A fitted model's guesses for materials that may not exist.

According to ML-r2SCAN, Y2PtO5 in C2/m has an electron effective mass m* of 1.89 m_e.
At the ML-r2SCAN+rVV10 level, CsPdH2Cl8 in C2/m shows an electron effective mass m* of 2.47 m_e.
At the ML-r2SCAN+U level, MnAlSnO5 in Pnnm shows an electron effective mass m* of 2.19 m_e.
At the ML-r2SCAN+rVV10 level, Tl2VSbSe4 in I-4 shows an electron effective mass m* of 1.69 m_e.
According to ML-r2SCAN, K2TiSi2O7 in P2_1/m has an electron effective mass m* of 12.5 m_e.
At the ML-HSE06 with spin-orbit coupling where it matters, over all directions level, Sr2BeAs2 in P4_2/mcm shows an electron effective mass m* of 0.41 m_e.
At the ML-r2SCAN+U level, ScTlF6 in Fm-3m shows an electron effective mass m* of 0.79 m_e.
At the ML-r2SCAN+rVV10 level, C20H8O6 in I4_1md shows an electron effective mass m* of 4.6 m_e.
According to ML-r2SCAN+rVV10, GaAlP12N22 in Pm has an electron effective mass m* of 1.37 m_e.
According to ML-r2SCAN, LiBa5GaN3F5 in Pnma has an electron effective mass m* of 0.82 m_e.
According to ML-r2SCAN+rVV10, TlGeRhBr6 in P-31c has an electron effective mass m* of 2.48 m_e.
At the ML-r2SCAN+U level, RaV(PO4)2 in C2/m shows an electron effective mass m* of 5.5 m_e.
According to ML-r2SCAN, BiAuHfTe4 in C2/m has an electron effective mass m* of 0.38 m_e.
At the ML-r2SCAN level, Fr3Pb2F7 in I4/mmm shows an electron effective mass m* of 0.58 m_e.
According to ML-r2SCAN+rVV10, P2TeSe6 in C2/c has an electron effective mass m* of 0.99 m_e.
According to ML-r2SCAN+U, LaBi2NiO6 in P-1 has an electron effective mass m* of 2.8 m_e.
According to ML-r2SCAN, BaLi2GdBi2 in P-1 has an electron effective mass m* of 0.66 m_e.
At the ML-r2SCAN level, SrCa(CO3)2 in C2/c shows an electron effective mass m* of 1.46 m_e.
At the ML-r2SCAN+rVV10 level, SrLaTa2O3N3 in Pc shows an electron effective mass m* of 0.61 m_e.
At the ML-r2SCAN+rVV10 level, Rb2ReCl2F4 in Pa-3 shows an electron effective mass m* of 36 m_e.
At the ML-r2SCAN level, RbTh2(PO4)3 in C2/c shows an electron effective mass m* of 33 m_e.
At the ML-HSE06 with spin-orbit coupling where it matters, over all directions level, Sc3GaO6 in R-3 shows an electron effective mass m* of 3.0 m_e.
According to ML-r2SCAN, CaMoO4 in I41/amd has an electron effective mass m* of 1.30 m_e.
At the ML-r2SCAN+rVV10 level, Na(NH3)2NH2 in C222_1 shows an electron effective mass m* of 0.52 m_e.
At the ML-r2SCAN+rVV10 level, GeH3NH3AsO2·H2O in P2_1 shows an electron effective mass m* of 1.07 m_e.
At the ML-r2SCAN level, SrCaP2O7 in I222 shows an electron effective mass m* of 0.53 m_e.
At the ML-r2SCAN level, LaMnZnAs2 in P3m1 shows an electron effective mass m* of 0.68 m_e.
According to ML-HSE06 with spin-orbit coupling where it matters, As2O2S in R-3m has an electron effective mass m* of 0.48 m_e.
According to ML-r2SCAN+rVV10, Ca2I3Cl in C2/m has an electron effective mass m* of 0.88 m_e.
At the ML-r2SCAN+rVV10 level, Gd2Ta6Bi14Se3O45 in P-1 shows an electron effective mass m* of 1.19 m_e.
At the ML-r2SCAN level, Cs12TiRh2F30 in C2 shows an electron effective mass m* of 39 m_e.
At the ML-r2SCAN+rVV10 level, CaBiTeBrO in P2_1/m shows an electron effective mass m* of 0.41 m_e.